Approximate values from a learned model for possibly hypothetical materials.

Calculations on Al2FeZn6 (P-3m1) with ML-DFT-r2SCAN yield a C_abs/V of a small sphere in water (700–1350 nm) of 3.07 μm²/μm³.
With ML-DFT-r2SCAN, we obtain for Sr3Ca16Sc21Sb24Ir8 (P-62m) a C_abs/V of a small sphere in water (700–1350 nm) of 4.93 μm²/μm³.
With ML-DFT-r2SCAN, we obtain for LaZn5Ga2 (Cm) a C_abs/V of a small sphere in water (700–1350 nm) of 4.25 μm²/μm³.
Calculations on LaPt2Zn3 (P6/mmm) with ML-DFT-r2SCAN yield a C_abs/V of a small sphere in water (700–1350 nm) of 4.19 μm²/μm³.
With ML-DFT-r2SCAN, we obtain for AlRuIn2 (P4/nmm) a C_abs/V of a small sphere in water (700–1350 nm) of 4.97 μm²/μm³.
With ML-DFT-r2SCAN, we obtain for Ca3MgGePt13 (R3m) a C_abs/V of a small sphere in water (700–1350 nm) of 4.35 μm²/μm³.
Calculations on LaYNi2As4 (P4mm) with ML-DFT-r2SCAN yield a C_abs/V of a small sphere in water (700–1350 nm) of 6.15 μm²/μm³.
Calculations on WBi3 (Imm2) with ML-DFT-r2SCAN yield a C_abs/V of a small sphere in water (700–1350 nm) of 3.51 μm²/μm³.
Calculations on Sr3Zn (P4/mmm) with ML-r²SCAN+rVV10 yield a C_abs/V of a small sphere in water (700–1350 nm) of 7.04 μm²/μm³.
Calculations on Sr2NiGa3Ge4 (Cmcm) with ML-DFT-r2SCAN yield a C_abs/V of a small sphere in water (700–1350 nm) of 4.48 μm²/μm³.
Calculations on Y2N (R-3m) with ML-DFT-r2SCAN yield a C_abs/V of a small sphere in water (700–1350 nm) of 9.2 μm²/μm³.
Calculations on HfCoSn (P-62m) with ML-DFT-r2SCAN yield a C_abs/V of a small sphere in water (700–1350 nm) of 2.71 μm²/μm³.
Calculations on Sc3Ir2Mg3 (P-62m) with ML-DFT-r2SCAN yield a C_abs/V of a small sphere in water (700–1350 nm) of 4.83 μm²/μm³.
Calculations on Pa2MoPt22Rh2 (P42/mnm) with ML-DFT-r2SCAN yield a C_abs/V of a small sphere in water (700–1350 nm) of 2.98 μm²/μm³.
Calculations on LaMg5InAu5 (R-3m) with ML-DFT-r2SCAN yield a C_abs/V of a small sphere in water (700–1350 nm) of 3.57 μm²/μm³.
With ML-r²SCAN+U, we obtain for MgNiRhO4 (Imma) a C_abs/V of a small sphere in water (700–1350 nm) of 10.6 μm²/μm³.